# Values estimated by a neural network for materials that may not exist

When orthorhombic W₁₀InNa₇S₃₅O₅ [Ima2, no. 46] is calculated with ML-DFT-r2SCAN, the maximum thickness-mode electromechanical coupling coefficient k_t² is 1.15 %. When cubic Li₃Mg₅Ag₂N₅ (lithium magnesium silver nitride) [F4̄3m, no. 216] is calculated with ML-DFT-r2SCAN, the maximum thickness-mode electromechanical coupling coefficient k_t² is 0.15 %. When orthorhombic ZrGeTe₃S [Cmc2₁, no. 36] is calculated with ML-r2SCAN+rVV10 and r2SCAN, the maximum thickness-mode electromechanical coupling coefficient k_t² is 2.12 %. We ran ML-DFT-r2SCAN on NaBeGeP4 [Pmc21] and found that its maximum thickness-mode electromechanical coupling coefficient k_t² is 0.68 %.